Machine-learned estimates follow: all values approximate what the named method would give, and none is a calculation or measurement. Some random noise has been added.

Going by ML-hybrid DFT (HSE06), the binding energy (positive if they attract) (between neutral defects) for the nickel–rhenium complex (Ni_Si–Re_Ge) in zinc blende Si₀.₅Ge₀.₅ (ordered alloy phase) should be 0.9 eV.
We report the ML-hybrid DFT (HSE06) Eb (positive means attraction) for neutral pair from neutral constituents for W on Si's site next to interstitial Cl in diamond cubic Si (Fd-3m) as about 0.3 eV.
Note on O on Si's site next to interstitial Cu in diamond cubic Si (Fd-3m): pairing energy (energy released on pairing) for neutral defects with ML-hybrid DFT (HSE06) is 1.5 eV.
For a complex of the C interstitial and the Li interstitial in zinc-blende Si₀.₅Ge₀.₅ (an ordered alloy), ML-hybrid DFT (HSE06) gives the complex binding energy (energy released on pairing) for neutral pair from neutral constituents as about 1.1 eV.
As for a vacancy with one Be and two Ge on neighbouring lattice sites in diamond cubic silicon (#227) (remark: all defects neutral), the total vacancy-dopant binding energy with ML-hybrid DFT (HSE06) comes out at about 2.4 eV.
System: interstitial carbon complexed with interstitial chlorine in diamond cubic Si (Fd3̄m); functional: ML-hybrid DFT (HSE06); E_b (neutral pair from neutral constituents, positive if bound): 1.13 eV.
Our ML-hybrid DFT (HSE06) estimate of the binding energy (positive if they attract) (between neutral defects) for a Fe interstitial defect paired with Y at a substitutional site in diamond-cubic Ge (Fd3̄m, no. 227) is 1.9 eV.
The ML-hybrid DFT (HSE06) functional places the attachment energy (one extra neutral interstitial joining a neutral cluster, positive if bound) for the Al_i defect attached to the vacancy-centred Se3V cluster in diamond cubic silicon at 2.2 eV.
Density functional theory with ML-hybrid DFT (HSE06) puts the binding energy (positive if they attract) (between neutral defects) for H on Si's site next to Sc on Si's site in diamond cubic Si (Fd-3m) at 2.83 eV.
